YAlN2 [#122]; ML-r2SCAN meta-GGA; static dielectric constant 16
Ba4Zr3O10 [I4/mmm]; ML-r2SCAN meta-GGA; αV/3 at 300 K 8 ×10⁻⁶ K⁻¹
film of Pd (111) on TiSi2 (001) (C54 structure); ML-r2SCAN+rVV10 (remark: this method failed a lab check); interfacial work of separation 4.6 J m-2
SrNd2ZnO5 [Pnma], (121) surface; ML-r2SCAN meta-GGA (remark: 4f levels left out); ionization potential (IP) 5.0 eV
Li3ZnSbP3 [#46]; ML-HSE06 hybrid DFT; estimated band gap 0.7 eV
Li2Co2Ni7As2P6O32 [#2]; ML-r2SCAN+U; conduction-band effective mass 19 m_0
Sr2Ca9Ti4O19 [#36]; ML-r2SCAN meta-GGA; high-frequency dielectric constant 4.1
melt-quenched amorphous S39Ge29Te26Sb6; ML-r2SCAN+rVV10 (remark: a learned potential made the glass); mass density 4.1 g cm⁻³